Estimates from a network trained on simulations

formula, functional, barrier height for holes going from HgCdTe₂ to CdSe [eV]
tetragonal HgCdTe₂(100) [zincblende (110)] on a cubic CdSe(110) substrate, ML-r2SCAN+rVV10 with HSE06 band edges, 0.77